These calculated values have been blurred a little, so none is exact

zinc-blende GaAs (F-43m), Se_As substitutional defect and the As monovacancy side by side / approximate HSE06 (remark: the host may rearrange around Se_As–v_As(0); Se_As–v_As can rearrange into a lower defect; v_As can rearrange into a lower defect) / binding energy for all-neutral constituents 1.43 eV
o-HfO2 (Pca21), Zr on Hf's site next to a vacancy of O / approximate HSE06 / stabilization energy of the pair in Zr_Hf(0) + v_O(+1) → Zr_Hf–v_O(+1) 0.05 eV
hafnon, HfSiO4, B_Si-H_i pair / approximate HSE06 / neutral complex dissociation energy 6.12 eV
bulk 2H-WSe2, Ta_W substitutional defect adjacent to an empty W lattice site / approximate HSE06 / ε(0/-1) above the valence band maximum -0.06 eV